Surrogate-model predictions for possibly hypothetical materials (not simulated directly).

ML-r2SCAN+rVV10 run on RbNaMoS4 (space group P2_1/m, #11) finished: density-of-states mass md* for holes = 2.82 mₑ
ML-r2SCAN run on CaZn4Sn3Cl8 (space group P4/mmm, #123), neutral missing chlorine atom (V_Cl), Cl-rich finished: energy of formation with atoms fixed at their unrelaxed positions = 3.38 eV